# Surrogate-model predictions for materials that may not exist (not first-principles results)

Compound, Space group, Case, Theory, Remark, Result
MgTiAu6, I4/mmm, (001) surface, ML-RPBE, -, adsorption energy of CO calculated with the RPBE functional -0.28 eV
Be3GeAs2Te2, P-4m2, Ir on As's site, ML-r2SCAN with HSE06 band edges, further charges may be stable, (-1/0) level relative to the valence band maximum 0.57 eV
W0.61Fe0.22Y0.17 metallic glass, -, -, ML-r2SCAN, a learned potential made the glass, E_form 0.42 eV per atom
Y5AlTe4(31-2), C2/m, -, ML-RPBE, -, N adsorption energy (RPBE) -1.25 eV
BaNi/alumina, -, -, ML-r2SCAN, a learned potential made the glass; this method failed a lab check, eWF 3.26 eV
KBaBiTaO6, R3m, -, ML-r2SCAN, -, shear modulus μ 79 GPa
"VPd2–silicon (111) interface, with interfacial Ir", -, -, ML-r2SCAN, -, specific interface energy γi -0.91 J/m2
a-Hf0.64Ta0.2Y0.12Si0.04O2.04, -, -, ML-r2SCAN+rVV10, a learned potential made the glass, Young's modulus 132 GPa